A fitted model's guesses for materials that may not exist (not first-principles results):

With ML-r2SCAN, we obtain for the (100) facet of BCa3Hf2N4Th (Cm) a tensile surface stress τ averaged over in-plane directions of 0.82 N/m.